Surrogate-model predictions for materials that may not exist (not simulated directly)

Within ML-r2SCAN, the Y2Pd3AuSn4 (112) surface in P-4m2 is found to have a work function of 4.25 eV. Within ML-PBEsol, the ScHfTc2 (331) surface in Fm-3m is found to have a work function of 3.93 eV.